Machine-learning estimates, not calculations

Formula, System, Functional, Diffusion barrier [eV]
Al2O3, "Si atom at an interstitial site, q = -2, θ-phase", ML-r2SCAN, 0.95